## Fr9Tl4O3 in I23
ML-HSE results
predicted VBM–CBM gap: 0.00 eV

## Cu2CdSnTe3S in Cm
ML-HSE06+D3 results
predicted VBM–CBM gap: 0.75 eV